These calculated values have been blurred a little, so none is exact

| crystal | symmetry | case | theory | remark | result |
|---|---|---|---|---|---|
| m-hafnium oxide | - | aluminum incorporated on the hafnium sublattice complexed with barium incorporated on the hafnium sublattice (Al(Hf)–Ba(Hf)) | approximate HSE06 | the host may rearrange around Al_Hf–Ba_Hf(0); the host may rearrange around Ba_Hf(0) | binding energy (positive if they attract) (between neutral defects) 1.72 eV |
| monoclinic zirconia | P2_1/c | germanium incorporated on the zirconium sublattice complexed with yttrium incorporated on the zirconium sublattice (Ge(Zr)–Y(Zr)) | approximate HSE06 | - | binding energy (positive if they attract) (Ge_Zr(-2) + Y_Zr(-1) → Ge_Zr–Y_Zr(-3)) -0.09 eV |
| quartz (silica) | P3_221 | carbon incorporated on the oxygen sublattice complexed with tin incorporated on the silicon sublattice (C(O)–Sn(Si)) | approximate HSE06 | C_O–Sn_Si(+3) may not be converged | binding energy (positive if they attract) (Fermi level at the valence band's top) 2.77 eV |
| HZO | Pc | tantalum incorporated on the hafnium sublattice complexed with yttrium incorporated on the hafnium sublattice (Ta(Hf)–Y(Hf)), modeled as an ordered alloy | approximate HSE06 | some electrons of Ta_Hf–Y_Hf(-4) may be the host's own; some electrons of Ta_Hf(-3) may be the host's own | binding energy (positive if they attract) (Ta_Hf(-3) + Y_Hf(-1) → Ta_Hf–Y_Hf(-4)) -0.11 eV |
| c-silicon | - | substitutional gold complexed with substitutional boron (Au(Si)–B(Si)) | approximate HSE06 | - | binding energy (positive if they attract) (Au_Si(0) + B_Si(-1) → Au_Si–B_Si(-1)) -0.18 eV |